Estimated by a model fitted to DFT

Within ML-predicted r2SCAN+rVV10, hexagonal Zn(0001) grown on tetragonal Sr3Ti2O7(001) (remark: this method failed a lab check: work of separation) is found to have a work of separation of 0.77 J/m2.
Within ML-predicted r2SCAN+rVV10, orthorhombic Pd7Se4(110) grown on orthorhombic BaCu2S2(100) (remark: this method failed a lab check: work of separation) is found to have a work of separation of 1.52 J/m2.
Within ML-predicted r2SCAN+rVV10, orthorhombic Hf3AlN(010) grown on cubic RbHgF3(110) (remark: this method failed a lab check: work of separation) is found to have a work of separation of 4.09 J/m2.
orthorhombic Ni2Si(001) grown on cubic RuAl(100) was studied in ML-predicted r2SCAN+rVV10, where its work of separation equals 5.21 J/m2.
Immm V3B4(001) on P63/mmc Mg(10-10) was studied in ML-predicted r2SCAN+rVV10, where its work of separation equals 2.69 J/m2.
I4/mcm TlInSe2(100) on P-3m1 La2O3(01-11) was studied in ML-predicted r2SCAN+rVV10, where its work of separation equals 0.4 J/m2.
rhombohedral MgAl2Se4(0001) grown on cubic GaP(111)B was studied in ML-predicted r2SCAN+rVV10, where its work of separation equals 0.31 J/m2.
Within ML-predicted r2SCAN+rVV10, TiN(001) on C49-structured TiSi2(010) (remark: this method has passed no lab check, and failed one on pairs that react) is found to have a work of separation of 2 J/m2.
Within ML-predicted r2SCAN+rVV10, monoclinic Nb2Se(100) grown on hexagonal Hf5Al3N(10-10) is found to have a work of separation of 2.49 J/m2.
Within ML-predicted r2SCAN+rVV10, tetragonal AlInP2(001) [zincblende (100)] grown on cubic SrO(100) is found to have a work of separation of 0.81 J/m2.
Within ML-predicted r2SCAN+rVV10, cubic NdB6(111) grown on cubic Laves phase LuIr2(111) is found to have a work of separation of 3.19 J/m2.
hexagonal Zr5Ge3(0001) grown on trigonal SrZn2As2(0001) was studied in ML-predicted r2SCAN+rVV10 (remark: this method failed a lab check: work of separation), where its work of separation equals 2.17 J/m2.
pyrite-type PdSb2(110) grown on cubic TbHg(110) was studied in ML-predicted r2SCAN+rVV10, where its work of separation equals 2.3 J/m2.
Within ML-predicted r2SCAN+rVV10, orthorhombic Y4C5(100) grown on cubic ZrMo2(100) is found to have a work of separation of 2.42 J/m2.
Within ML-predicted r2SCAN+rVV10, Immm Nb3B4(001) on C2/m Pt3Si(110) is found to have a work of separation of 4.46 J/m2.
cubic CaTe(100) grown on cubic Ca3BiN(100) was studied in ML-predicted r2SCAN+rVV10, where its work of separation equals 0.74 J/m2.
D019 Ti3Al(0001) grown on cubic YZn(111) was studied in ML-predicted r2SCAN+rVV10, where its work of separation equals 2.94 J/m2.
Within ML-predicted r2SCAN+rVV10, inverse perovskite Ti3AlN(111) grown on cubic KMnF3(111) (remark: this method failed a lab check: work of separation) is found to have a work of separation of 2.6 J/m2.
Within ML-predicted r2SCAN+rVV10, Fd-3m MgAl2O4(100) on Cmcm SnSe(010) is found to have a work of separation of 0.61 J/m2.
Within ML-predicted r2SCAN+rVV10, A15 Nb3Te(111) grown on orthorhombic ZnSb(001) (remark: this method failed a lab check: work of separation) is found to have a work of separation of 2.44 J/m2.
Within ML-predicted r2SCAN+rVV10, cubic PrH2(111) grown on trirutile MgSb2O6(100) (remark: this method failed a lab check: work of separation) is found to have a work of separation of 3.11 J/m2.
tetragonal TaP(001) grown on 3R-CuCrO2(1-102) was studied in ML-predicted r2SCAN+rVV10 (remark: this method failed a lab check: work of separation), where its work of separation equals 2.79 J/m2.
CsCl-type YbPd(111) grown on hexagonal Cr2AlC(0001) was studied in ML-predicted r2SCAN+rVV10, where its work of separation equals 3.45 J/m2.
Within ML-predicted r2SCAN+rVV10, CuAu(101) on AlF3(01−12) (rhombohedral trifluoride structure) (remark: this method failed a lab check: a work of adhesion's change between two substrates) is found to have a work of separation of 0.45 J/m2.